* SRhBi3 (space group No. 107): ML-SCAN formation energy from the elements -0.20 eV/atom
* RbTlO2 (space group No. 166), (10-11) surface plane, from the bulk band edges: ML-DFT (r2SCAN) IP 3.77 eV
* Hf2Ti2AlGaO11 (space group No. 2), B dopant on a Ti site: ML-hybrid DFT (HSE06) (remark: further charges may be stable) (0/−) thermodynamic transition level above the valence band edge 1.17 eV
* YV2F4 (space group No. 141), (110) surface plane: ML-RPBE E_ads(H) from RPBE -0.25 eV
* Zr0.8Sc0.2O1.9/GaSb heterojunction: ML-r2SCAN with hybrid band edges (remark: a learned potential made the glass; this method failed a lab check) electron barrier height 1.82 eV
* Tl3Nb2SbO6F6 (space group No. 13), (010) surface plane: ML-DFT (r2SCAN) IP 6.19 eV
* KZn6Sn3RhS14 (space group R-3m): ML-r2SCANh predicted band-gap energy 1.79 eV
* melt-quenched amorphous 55Al2O3–45P2O5 (mol%): ML-r2SCAN with HSE06's shift (remark: a learned potential made the glass; this method failed a lab check) predicted Eg (Tauc) 6.93 eV